Estimated by a model fitted to DFT

Re(0001) deposited on Sn-terminated Zr₂SnC(0001) | ML-predicted r2SCAN+rVV10 (remark: this method has passed no lab check, and failed one on pairs that react) | interface separation energy: 3.5 J/m²
film of Ho(101̄0) [P6₃/mmc] on Sr₃P₂O₈(011̄2) [R3̄m] | ML-predicted r2SCAN+rVV10 (remark: this method failed a lab check: work of separation) | work of separation per unit area: 1.38 J/m²